Estimates, from a fitted model

For each compound: ML-estimated band gap energy [eV]; ML-estimated Debye temperature [kelvin]; ML-estimated highest zone-center phonon frequency [wavenumbers]; ML-estimated bulk modulus [GPa]
CsCd4Ga4.94Al0.06Te12 = 1.68, 160, 260, 25.4
Sr0.15Mn0.85GeN2 = 2.51, 510, 820, 145
LiErSe2 = 2.83, 250, 240, 45.1
Sn2In2Se5 = 1.17, 180, 200, 34.6
Cs2BiSbSe2Te2 = 0.58, 140, 190, 22.2
Ba3HfSe7Cl9 = 2.27, 170, 350, 20.0
Cs0.76Na0.24GaSe2 = 2.62, 160, 300, 20.1
In0.81Ga0.19As0.2P0.8 = 1.43, 300, 350, 69
CdNa3SbS4 = 2.52, 230, 350, 27.1
Zn9Al6Ca6Se5S19 = 3.49, 310, 470, 51
SrHf0.6Ti0.4O3 = 3.61, 480, 810, 157
CoSi2O2N2 = 3.51, 670, 1100, 137
MoAg3ClO4 = 2.90, 170, 810, 56
CsGdZnO3 = 4.60, 290, 620, 74
Zn4P2Br3 = 2.52, 220, 360, 36.3
Na3Cr0.02Al0.98F6 = 6.84, 480, 630, 52
BaB2H8 = 6.27, 300, 2400, 21.7
CsZn0.93W1.07O6 = 3.73, 240, 1000, 42.6
Rb0.4Cs1.6KBiCl6 = 3.33, 150, 270, 15.4
LiH3S2O8 = 8.02, 350, 2500, 21.8
MgYbSF (#129) = 1.29, 350, 360, 74
NaFe2Se2 (#139) = 0.89, 210, 280, 36.8
Ti4Ni5O13 = 2.63, 590, 720, 187
Pd0.8Pt0.2S2 = 0.66, 260, 410, 45.8
Ga6Te10Si = 1.17, 190, 390, 31.7
ZnZrLi6F12 = 8.40, 480, 610, 60
Ba3Cd1.5Mn0.5As4 = 0.50, 200, 240, 43.2
HRhO1.3S0.7 = 1.70, 390, 1600, 113
Si0.9Ca0.1Se (#225) = 1.70, 270, 460, 37.8
HgSe3 (#113) = 1.50, 150, 260, 26.1
InP0.97Sb0.03 = 1.28, 300, 320, 68
Rb0.2Cs0.8BiSeO = 1.53, 140, 550, 25.8